Output of a DFT surrogate for materials that may not exist (not simulated directly).

With ML-r2SCAN meta-GGA, we obtain for a neutral Si-site vacancy (V(Si)) in YCoSi (space group P4/nmm, tetragonal) (Si-rich) an energy of formation of 3.76 eV.
With ML-r²SCAN+rVV10, we obtain for a neutral O-site vacancy (V(O)) in Sc2SiO (space group R-3m, rhombohedral) (O-rich) an energy of formation of 6.40 eV.
Calculations on a neutral F vacancy in BaCuF4 (space group I4/mcm) (F-rich) with ML-r2SCAN meta-GGA yield an energy of formation of 4.10 eV.
With ML-r²SCAN+D4, we obtain for a neutral Se-site vacancy (V(Se)) in NaPuBiSe (space group P1, triclinic) (Se-rich) an energy of formation of 4.16 eV.
Calculations on a neutral Cu-site vacancy (V(Cu)) in CuPdO2 (space group Pmna, orthorhombic) (Cu-rich) with ML-r2SCAN meta-GGA yield an energy of formation of 2.16 eV.
With ML-r²SCAN+U, we obtain for a neutral O-site vacancy (V(O)) in SrMgP2O7 (space group P21/c, monoclinic) (O-rich) an energy of formation of 4.74 eV.
With ML-r2SCAN meta-GGA, we obtain for a neutral Ge-site vacancy (V(Ge)) in KGeTaO5 (space group C2/c, monoclinic) (Ge-rich) an energy of formation of 9.26 eV.
With ML-r2SCAN meta-GGA, we obtain for a neutral Cd vacancy in Cd6YGa(BO3)6 (space group R-3) (Cd-rich) an energy of formation of 5.92 eV.
Calculations on a neutral Se vacancy in Sr4GeSe5 (space group I4) (Se-rich) with ML-r²SCAN+rVV10 yield an energy of formation of 4.12 eV.
Calculations on a neutral Ag-site vacancy (V(Ag)) in Ag2GeSe2S (space group C2, monoclinic) (Ag-rich) with ML-r²SCAN+rVV10 yield an energy of formation of 0.49 eV.
Calculations on a neutral S vacancy in NaAsS3 (space group R-3) (S-rich) with ML-r2SCAN meta-GGA yield an energy of formation of 0.57 eV.
With ML-r2SCAN meta-GGA, we obtain for a neutral Ni-site vacancy (V(Ni)) in Fe5Ni8 (space group I-43m, cubic) (Ni-rich) an energy of formation of 1.29 eV.